Machine-learning estimates, not calculations

{"formula": "TiAl(001) covered by NbSi₂(0001)", "xc": "ML-estimated r2SCAN+rVV10", "work of separation [J/m²]": 4.59}
{"formula": "ZnGeP₂(101) covered by LaZn₅(101̄0)", "xc": "ML-estimated r2SCAN+rVV10", "remark": "this method failed a lab check: work of separation", "work of separation [J/m²]": 2.15}
{"formula": "Cu₂HgSiTe₄(001) covered by YCuS₂(100)", "xc": "ML-estimated r2SCAN+rVV10", "work of separation [J/m²]": 0.49}
{"formula": "MgV₂O₆(001) covered by Fe₃C(110)", "xc": "ML-estimated r2SCAN+rVV10", "remark": "this method failed a lab check: work of separation", "work of separation [J/m²]": 1.61}
{"formula": "Ta₅B₆(010) covered by Pd₄S(001)", "xc": "ML-estimated r2SCAN+rVV10", "work of separation [J/m²]": 5.01}
{"formula": "Li₃N(101̄0) covered by YVO₄(100)", "xc": "ML-estimated r2SCAN+rVV10", "work of separation [J/m²]": 0.72}
{"formula": "HfSe₂(0001) covered by LaSn₃(111)", "xc": "ML-estimated r2SCAN+rVV10", "remark": "this method failed a lab check: work of separation", "work of separation [J/m²]": 0.56}
{"formula": "Fd-3m LaRu2(111) on P-1 Mg2V2O7(001)", "xc": "ML-estimated r2SCAN+rVV10", "remark": "this method failed a lab check: work of separation", "work of separation [J/m²]": 1.64}
{"formula": "Sr₂NI(0001) covered by Hf₅Al₃N(0001)", "xc": "ML-estimated r2SCAN+rVV10", "remark": "this method failed a lab check: work of separation", "work of separation [J/m²]": 0.61}
{"formula": "BeF₂(101̄1) covered by Sr(101̄0)", "xc": "ML-estimated r2SCAN+rVV10", "remark": "this method failed a lab check: work of separation", "work of separation [J/m²]": 0.87}
{"formula": "I4/mcm V5Si3(101) on P-31m SrSb2O6(11-20)", "xc": "ML-estimated r2SCAN+rVV10", "remark": "this method failed a lab check: work of separation", "work of separation [J/m²]": 3.39}
{"formula": "Fm-3m ScB12(100) on R-3c Ga2O3(01-12)", "xc": "ML-estimated r2SCAN+rVV10", "remark": "this method failed a lab check: work of separation", "work of separation [J/m²]": 3.02}
{"formula": "Tl(0001) on C-ended Ti3AlC(001) (antiperovskite structure)", "xc": "ML-estimated r2SCAN+rVV10", "remark": "this method has passed no lab check, and failed one on pairs that react", "work of separation [J/m²]": 1.5}
{"formula": "RbHoS₂(112̄0) covered by Ta(110)", "xc": "ML-estimated r2SCAN+rVV10", "remark": "this method failed a lab check: work of separation", "work of separation [J/m²]": 1.65}
{"formula": "AgMg(110) on TiO2(101) (rutile structure)", "xc": "ML-estimated r2SCAN+rVV10", "remark": "this method failed a lab check: a work of adhesion's change between two substrates", "work of separation [J/m²]": 1.48}
{"formula": "SrTiO₃(100) covered by CaCd₂Sb₂(0001)", "xc": "ML-estimated r2SCAN+rVV10", "work of separation [J/m²]": 0.82}